Machine-learning estimates for real and hypothetical materials (not first-principles results)

ML-r²SCAN+rVV10 with HSE06 band edges predicts that the orthorhombic yttrium orthoaluminate (001)/trigonal SrMg$_{2}$As$_{2}$(10$\bar{1}$1) heterojunction has a valence offset (film less substrate) of -3.46 eV.

ML-G0W0 with spin-orbit coupling predicts that orthorhombic TiAs$_{2}$O$_{7}$ (space group Pnn2) has an estimated band gap of 5.45 eV.

ML-r2SCAN meta-GGA gives V5Rh6Ge (space group Immm) a shear modulus of 108 GPa.

ML-HSE06 hybrid DFT predicts that rhombohedral FrK$_{2}$Pd$_{3}$P$_{2}$ (space group R$\bar{3}$m) has an estimated band gap of 0.00 eV.

ML-r²SCAN with hybrid band edges gives amorphous titanium dioxide on top of SiGe$_{3}$ (remark: a learned potential made the glass; this method failed a lab check) an electron barrier of 0.69 eV.

ML-r2SCAN meta-GGA gives the (111) surface of Ti (space group Fm-3m) an adsorption energy of C by r2SCAN of 0.08 eV.

ML-r²SCAN with hybrid band edges predicts that amorphous Si0.6Zr0.4O2 on GaAs (remark: a learned potential made the glass; this method failed a lab check) has an electron barrier of 2.75 eV.

ML-r²SCAN+U predicts that a (001) slab of orthorhombic CdSeO$_{3}$ (space group Pnma) has an ionization potential of 6.73 eV.